# ML estimates

According to ML-r2SCAN with HSE06 band edges, Nb on Ti's site in MgTiO3 (space group R3c) (remark: further charges may be stable) has a transition level above valence band (+1/0) of 4.4 eV.
At the ML-DFT-r2SCAN level, ordered Sr0.25Ca0.75O (space group R-3m, no. 166) shows an electronic permittivity of 3.5.
According to ML-DFT-r2SCAN, a neutral vacant zinc site (Va_Zn) in Y2Zn2Ga (space group Pm-3n, no. 223) (Zn-rich) has a formation energy of 1.1 eV.
At the ML-r2SCAN+rVV10 level, the Rh(100)/1L-PtTe2 contact shows a unrelaxed work of separation of 2.2 J/m².
At the ML-DFT-r2SCAN level, SrCaMg (space group I4mm, no. 107) shows a bulk modulus of 19 GPa.
At the ML-r2SCAN+rVV10 with HSE06 band edges level, the cubic ZnTe(110)/orthorhombic MgGeN2(100) interface shows a valence offset (film less substrate) of 1.5 eV.
At the ML-r2SCAN+rVV10 level, amorphous 67.5SiO2–23.2Nb2O5–9.3B2O3 (mol%) (remark: a learned potential made the glass) shows a Young's modulus of 54 GPa.
According to ML-r2SCAN+rVV10, CrB-type TaB(010) with a trigonal BaSb2O6(10-12) overlayer (remark: this method failed a lab check) has a work of separation of 4.1 J/m².